Estimates for ideal, clean interfaces

We ran estimated r2SCAN+rVV10 on a Zr9S2(001) (I41/amd)/LaP(100) (Fm-3m) stack (remark: this method failed a lab check: work of separation) and found that its interface separation energy is 1.95 J/m². When a Tc(10-11) (P63/mmc)/Ti3O(0001) (P-31c) stack is calculated with estimated r2SCAN+rVV10, the interface separation energy is 5.8 J/m².